Q: What does an ML model of a dielectric-dependent hybrid + spin-orbit coupling give for β-Ga2O3/β-Al1.25Ga0.75O3 on β-Al0.75Ga1.25O3(001) (remark: this method failed a lab check)?
A: The CBM of β-Al1.25Ga0.75O3 relative to β-Ga2O3 is 1.18 eV.

Task: estimate the ML model of a dielectric-dependent hybrid + spin-orbit coupling result for the β-Al0.25In0.25Ga1.5O3/β-(AlxGa1−x)2O3 (x = 0.75) heterojunction, coherently strained to (001)-oriented β-Ga2O3 (remark: this method failed a lab check).
Answer: CBM of β-Al1.5Ga0.5O3 relative to β-Al0.25In0.25Ga1.5O3 1.25 eV